About these data: all values are estimated by a machine-learned model of the named method and are neither calculated nor measured. Some random noise has been added.

At the ML-estimated HSE06 level, the pair binding energy for interstitial Pt and the Co_Ge substitutional defect side by side in SiGe, ordered as zinc blende (the real alloy is random) (remark: all defects neutral) is 1.5 eV.
The ML-estimated HSE06 result for the complex binding energy (sum of the two neutral formation energies minus that of the neutral pair) of Zr at an interstitial site adjacent to Fe on a host lattice site in silicon is 2.6 eV.
For a defect pair in Si with the Re-on-Si substitution next to a substitutional Re atom, the association energy (energy released on pairing, with all species neutral) expected from ML-estimated HSE06 is about 1.42 eV.
For Mn occupying one Si site as a nearest neighbour of substitutional Zr in Si (remark: all defects neutral), the pairwise binding energy expected from ML-estimated HSE06 is about 1.7 eV.
Question: For the Ga_Si substitutional defect with the W-on-Si substitution as its nearest neighbour in silicon (remark: all defects neutral), what is the pair binding energy in ML-estimated HSE06? Answer: 0.3 eV.
If you need the interstitial-to-cluster binding energy for one Mo atom in an interstitial position attached to a single Mg4V defect in Si (Fd-3m) (remark: all defects neutral), ML-estimated HSE06 gives about 2.3 eV.
For the binding energy (cost of moving the two defects far apart, all species neutral) of a single Sn atom replacing Ge and the W-on-Ge substitution on neighbouring sites in SiGe (F-43m), ML-estimated HSE06 yields about 0.2 eV.
When a pair of adjacent defects in Si (Fd-3m) comprising substitutional Ag and Y on the Si sublattice (remark: all defects neutral) is treated with ML-estimated HSE06, the pairwise binding energy is 1.91 eV.
[ML-estimated HSE06] The binding energy (neutral pair relative to its separate neutral parts, positive if bound) for one Au atom in place of a host Ge atom adjacent to the N interstitial in SiGe, ordered as zinc blende (the real alloy is random) is 0.88 eV.
Method: ML-estimated HSE06; property: total complex binding energy (summed formation energies of the neutral constituents minus that of the neutral cluster); structure: a vacancy with three In and one B on neighbouring lattice sites in germanium; value: 3.07 eV.
Within the ML-estimated HSE06 approximation, the neutral-state binding energy for one S atom in place of a host Si atom paired with one Be atom in place of a host Si atom at nearest-neighbour distance in SiGe, ordered as zinc blende (the real alloy is random) takes the value 1.91 eV.
With the ML-estimated HSE06 functional, the capture energy (drop in energy on adding one neutral interstitial to the neutral cluster) for an extra Cr atom between lattice sites added to a vacant site bordered by four Al in substitutional positions in Si (Fd-3m) works out to 2.0 eV.
With exchange and correlation described by ML-estimated HSE06, the defect-pair binding energy (all species neutral, positive for attraction) for one Mo atom in place of a host Ge atom and a substitutional Co atom in adjacent positions in the germanium lattice is 0.8 eV.
